In2PdRh3Ba2 [P3m1] by ML-DFT (r2SCAN) -> reflectance at a wavelength of 550 nm 50 %
SnIn5Hf6 [Immm] by ML-DFT (r2SCAN) -> reflectance at a wavelength of 550 nm 48 %
MoSb [P63/mmc] by ML-DFT (r2SCAN) -> reflectance at a wavelength of 550 nm 48 %
Nb2Co4Zn3 [C2/m] by ML-DFT (r2SCAN) -> reflectance at a wavelength of 550 nm 56 %
Zn9Ga2Cu2Pd8 [Pmm2] by ML-DFT (r2SCAN) -> reflectance at a wavelength of 550 nm 61 %
SrLa3Cu4 [P4/mmm] by ML-DFT (r2SCAN) -> reflectance at a wavelength of 550 nm 50 %
Zr4PdPt [P4/mmm] by ML-DFT (r2SCAN) -> reflectance at a wavelength of 550 nm 62 %
CuVTa12Gd [I4/mmm] by ML-DFT (r2SCAN) -> reflectance at a wavelength of 550 nm 53 %
CuPt4Ni4 [I4/mmm] by ML-DFT (r2SCAN) -> reflectance at a wavelength of 550 nm 69 %
Mg6Sn2C [P63/mmc] by ML-DFT (r2SCAN) -> reflectance at a wavelength of 550 nm 61 %
Zn5La4Ca [P4/mmm] by ML-DFT (r2SCAN) -> reflectance at a wavelength of 550 nm 64 %
AlYSi [I4_1md] by ML-DFT (r2SCAN) -> reflectance at a wavelength of 550 nm 51 %
Ag2In4AlLa2 [C2/m] by ML-DFT (r2SCAN) -> reflectance at a wavelength of 550 nm 59 %
Sn2Mg2Tm3 [Cmmm] by ML-DFT (r2SCAN) -> reflectance at a wavelength of 550 nm 52 %
Au8Ir5Ag5Cu12 [C2/m] by ML-DFT (r2SCAN) -> reflectance at a wavelength of 550 nm 65 %
PdSb3 [Im-3] by ML-DFT (r2SCAN) -> reflectance at a wavelength of 550 nm 58 %
GaNiBa4 [P4/mmm] by ML-r²SCAN+rVV10 -> reflectance at a wavelength of 550 nm 48 %
Ti4Be3Zn7Ga7Co29 [P3m1] by ML-DFT (r2SCAN) -> reflectance at a wavelength of 550 nm 55 %
ZrNbRhP [P21/m] by ML-DFT (r2SCAN) -> reflectance at a wavelength of 550 nm 52 %
Sc2TaTi2RuRh2 [P4mm] by ML-DFT (r2SCAN) -> reflectance at a wavelength of 550 nm 51 %
La6CBi2N [Fm-3m] by ML-r²SCAN+rVV10 -> reflectance at a wavelength of 550 nm 29 %
Ag4CuSr5 [P4/mmm] by ML-DFT (r2SCAN) -> reflectance at a wavelength of 550 nm 47 %
In4Au3AgBa2 [P-4m2] by ML-DFT (r2SCAN) -> reflectance at a wavelength of 550 nm 67 %
PdBa2Ge3 [Fmmm] by ML-DFT (r2SCAN) -> reflectance at a wavelength of 550 nm 36 %